{"compound": "Lu4N2S3", "space_group": "C2/m", "method": "ML-r²SCAN shifted to the HSE06 gap", "onset of direct absorption at 1 per μm [eV]": 3.21}
{"compound": "ScMnF3", "space_group": "Pnma", "method": "ML-r²SCAN+U+rVV10 shifted to the HSE06 gap", "onset of direct absorption at 1 per μm [eV]": 2.92}
{"compound": "TiGaInO5", "space_group": "Pnma", "method": "ML-r²SCAN+rVV10 shifted to the HSE06 gap", "onset of direct absorption at 1 per μm [eV]": 4.63}
{"compound": "KCdH3", "space_group": "P21/c", "method": "ML-r²SCAN shifted to the HSE06 gap", "onset of direct absorption at 1 per μm [eV]": 4.18}
{"compound": "MoCoF5", "space_group": "P21/c", "method": "ML-r²SCAN+U+rVV10 shifted to the HSE06 gap", "onset of direct absorption at 1 per μm [eV]": 4.22}
{"compound": "FeTi4V6O24", "space_group": "P-1", "method": "ML-r²SCAN+U shifted to the HSE06 gap", "onset of direct absorption at 1 per μm [eV]": 2.01}
{"compound": "CdRb4Sb2", "space_group": "R-3m", "method": "ML-r²SCAN+rVV10 shifted to the HSE06 gap", "onset of direct absorption at 1 per μm [eV]": 1.92}
{"compound": "Si3RuCl8", "space_group": "P21/c", "method": "ML-r²SCAN+rVV10 shifted to the HSE06 gap", "onset of direct absorption at 1 per μm [eV]": 3.69}
{"compound": "PbMnAg2S4", "space_group": "I-4", "method": "ML-r²SCAN shifted to the HSE06 gap", "onset of direct absorption at 1 per μm [eV]": 1.23}
{"compound": "SnCs5As3", "space_group": "Pnma", "method": "ML-r²SCAN+rVV10 shifted to the HSE06 gap", "onset of direct absorption at 1 per μm [eV]": 1.47}
{"compound": "Pd3GeF8", "space_group": "Cm", "method": "ML-r²SCAN shifted to the HSE06 gap", "onset of direct absorption at 1 per μm [eV]": 2.13}
{"compound": "K2TeP2S6", "space_group": "Amm2", "method": "ML-r²SCAN+rVV10 shifted to the HSE06 gap", "onset of direct absorption at 1 per μm [eV]": 2.61}
{"compound": "AgLa2KI8", "space_group": "P31m", "method": "ML-r²SCAN+rVV10 shifted to the HSE06 gap", "onset of direct absorption at 1 per μm [eV]": 3.69}
{"compound": "LaBSe3", "space_group": "Pna21", "method": "ML-r²SCAN shifted to the HSE06 gap", "onset of direct absorption at 1 per μm [eV]": 2.90}
{"compound": "C13H15ClIrO3", "space_group": "P-1", "method": "ML-r²SCAN+rVV10 shifted to the HSE06 gap", "onset of direct absorption at 1 per μm [eV]": 2.96}
{"compound": "Hf2Li6O7", "space_group": "C2/c", "method": "ML-r²SCAN shifted to the HSE06 gap", "onset of direct absorption at 1 per μm [eV]": 6.43}